## BaCa₃Ti₅HgO₁₅ (space group P4̄2m), migration of the O vacancy, ion charge: -2, path: the easiest
ML-HSE06 on a learned potential's paths results
diffusion barrier: 0.6 eV

## ZrSi (space group Pnma), migration of the Si vacancy, path: the easiest
ML-r²SCAN on a learned potential's paths results
diffusion barrier: 0.9 eV

## Sr₇Si₂Ag₁₄Mo₅ (space group Imma), migration of the Ag vacancy, path: the easiest
ML-r²SCAN on a learned potential's paths results
diffusion barrier: 0.7 eV

## Li₈TaSb₇O₂₄ (space group R3), Li diffusing interstitially, ion charge: 1, path: the easiest
ML-r²SCAN on a learned potential's paths results
diffusion barrier: 0.9 eV

## LaY₃Te₆ (space group P2₁/m), Te diffusing interstitially, path: the easiest
ML-r²SCAN+rVV10 on a learned potential's paths results
diffusion barrier: 0.4 eV

## Ba₄PbTi₃O₁₂ (space group I4mm), Ba diffusing interstitially, ion charge: 2, path: the easiest
ML-HSE06 on a learned potential's paths results
diffusion barrier: 0.2 eV

## C₁₂H₁₀O₄PbS₂ (space group C2/c), S diffusing interstitially, ion charge: 2, path: the easiest
ML-r²SCAN+rVV10 on a learned potential's paths results
diffusion barrier: 0.7 eV

## CsFeMoO₅ (space group Pnma), Mo diffusing interstitially, ion charge: 1, path: the easiest
ML-r²SCAN on a learned potential's paths results
diffusion barrier: 1.3 eV

## CdRuTeO₆ (space group P3̄1c), migration of the Cd vacancy, ion charge: 2, path: the easiest
ML-r²SCAN on a learned potential's paths results
diffusion barrier: 1.6 eV

## Cd₂ZnTe₂Se (space group Cmc2₁), migration of the Te vacancy, ion charge: 1, path: the easiest
ML-r²SCAN on a learned potential's paths results
diffusion barrier: 1.3 eV

## TlHg₅Br₁₁ (space group C2/m), migration of the Br vacancy, ion charge: -1, path: the easiest
ML-HSE06 on a learned potential's paths results
diffusion barrier: 0.7 eV

## Na₂NpPuS₄ (space group P2/m), migration of the Pu vacancy, ion charge: 1, path: the easiest
ML-HSE06 on a learned potential's paths results
diffusion barrier: 1.7 eV

## InN (space group P6₃mc), migration of the N vacancy, ion charge: -3, path: the easiest
ML-r²SCAN on a learned potential's paths results
diffusion barrier: 2.0 eV

## TlPaCl₆ (space group R3̄), Cl diffusing interstitially, ion charge: -1, path: the easiest
ML-HSE06 on a learned potential's paths results
diffusion barrier: 0.5 eV

## InBiO3 (space group R-3c), In migration by the interstitial mechanism, charge: 3, path: the easiest
ML-r²SCAN on a learned potential's paths results
diffusion barrier: 0.8 eV

## Li2PdF6 (space group P42/mnm), Pd migration by the vacancy mechanism, charge: 2, path: the easiest
ML-HSE06 on a learned potential's paths results
diffusion barrier: 2.1 eV

## Ag2MnGeS4 (space group Pmn21), Ag migration by the interstitial mechanism, charge: 1, path: the easiest
ML-r²SCAN on a learned potential's paths results
diffusion barrier: 0.2 eV

## Sc2TeSe2 (space group Fdd2), Te migration by the vacancy mechanism, charge: 1, path: the easiest
ML-r²SCAN+rVV10 on a learned potential's paths results
diffusion barrier: 1.9 eV

## Co₂HB₂ (space group Cmmm), migration of the B vacancy, path: the easiest
ML-r²SCAN on a learned potential's paths results
diffusion barrier: 0.8 eV

## Ba₃Ti₂O₇ (space group Cmcm), migration of the O vacancy, ion charge: -2, path: the easiest
ML-HSE06 on a learned potential's paths results
diffusion barrier: 0.6 eV

## Cs3TaS4 (space group Pnma), S migration by the interstitial mechanism, path: the easiest
ML-HSE06 on a learned potential's paths results
diffusion barrier: 0.6 eV

## Ca₃As₄RhAu₃ (space group P4̄3m), migration of the As vacancy, path: the easiest
ML-r²SCAN on a learned potential's paths results
diffusion barrier: 0.7 eV

## NiS2O7 (space group P21), O migration by the interstitial mechanism, charge: -2, path: the easiest
ML-HSE06 on a learned potential's paths results
diffusion barrier: 0.7 eV

## Ba3La2O6 (space group I4/mmm), O migration by the vacancy mechanism, charge: -2, path: the easiest
ML-r²SCAN on a learned potential's paths results
diffusion barrier: 0.5 eV

## AgRhSe₂ (space group P6₃/mmc), migration of the Rh vacancy, ion charge: 3, path: the easiest
ML-HSE06 on a learned potential's paths results
diffusion barrier: 1.6 eV

## Nb₂NiAs₃ (space group C2/m), migration of the Nb vacancy, path: the easiest
ML-r²SCAN on a learned potential's paths results
diffusion barrier: 2.7 eV

## Mg2ZrO4 (space group P4122), O migration by the interstitial mechanism, path: the easiest
ML-HSE06 on a learned potential's paths results
diffusion barrier: 0.7 eV

## Ni₂Ga₂O₅ (space group Ima2), migration of the Ni vacancy, ion charge: 2, path: the easiest
ML-r²SCAN on a learned potential's paths results
diffusion barrier: 1.1 eV

## NaLa₆In₂Ag₃O₈ (space group P3̄m1), migration of the O vacancy, path: the easiest
ML-r²SCAN on a learned potential's paths results
diffusion barrier: 1.2 eV

## Mg₃In₂S₆ (space group C2/m), Mg diffusing interstitially, ion charge: 2, path: the easiest
ML-r²SCAN+rVV10 on a learned potential's paths results
diffusion barrier: 1.1 eV

## Sr₂CeSnO₆ (space group P2₁/c), migration of the O vacancy, ion charge: -2, path: the easiest
ML-r²SCAN on a learned potential's paths results
diffusion barrier: 0.7 eV

## Ta₅C₄ (space group I4/mmm), C diffusing interstitially, path: the easiest
ML-r²SCAN on a learned potential's paths results
diffusion barrier: 1.4 eV